Estimates for ideal, clean interfaces

Crystal & Functional & Remark & Work of interfacial separation [J/m^2] \\
\hline
Mo5Si3(110) on top of ZnSb2O6(100) & ML-r²SCAN+rVV10 & this method failed a lab check: work of separation & 3.36 \\